Machine-learning estimates, not calculations

Al2O3 in R-3c, He migration by the interstitial mechanism, corundum, charge +2 by ML-estimated r2SCAN → migration barrier 3.02 eV
zinc-blende ZnTe, Sb_int in the +3 charge state by estimated r2SCAN → migration enthalpy 1.15 eV
TiO2 in I41/amd, interstitial W with charge +3, anatase by surrogate r2SCAN → long-range migration barrier 1.87 eV
SiC, Cr(C) diffusing via V(C) [+1], 3C by estimated HSE06 → long-range migration barrier 6.1 eV